Approximate values: calculated results with some random noise added.

Approximate r²SCAN | Al solute in Pd at 800 K | segregation free energy at grain boundaries (ΔF_seg) | -0.4 eV
Entry for diffusion of the Cl_O-V_O complex in θ-Al2O3 (No. 12, 3+ charge state): approximate r²SCAN 3D migration energy E_m (upper bound) = about 3.74 eV.
Property: dopant energy at the interface relative to that in bulk GaAs; system: substitutional O on the As site at the In0.25Ga0.75As/GaAs(001) interface (0.78×10¹⁴ atoms/cm²); approximate r²SCAN value: -0.40 eV.
Question: For a H_i center in HfSiO4 (No. 141), what is the transition level ε(+/-) measured from the VBM in approximate HSE? Answer: 4.9 eV.
Here the pairing energy for Fermi level in the middle of the gap (energy released on pairing) for the (Ca_Ga + Mn_Ga) complex in hexagonal GaN is given by approximate HSE as 0.69 eV.
If you need the ΔE relative to the closest pair (lowest found, q = -3, d = 4.9 Å) for the (N_P + V_In) complex in zinc blende InP (remark: N_P–v_In can rearrange into a lower defect), approximate r²SCAN gives 0.43 eV.
Applied to diffusion of the Al_Si-V_Si complex in 4H-SiC (No. 186, 1- charge state, unpaired electrons: 2), approximate r²SCAN gives the barrier to migration along the (0 0 1) plane as about 4.5 eV.
Property: ΔE_v (PtTe2 relative to WS2); system: a WS2/PtTe2 heterobilayer (remark: this method failed a lab check: barrier for holes); approximate r2SCAN+rVV10 with HSE06 band edges value: 1.30 eV.
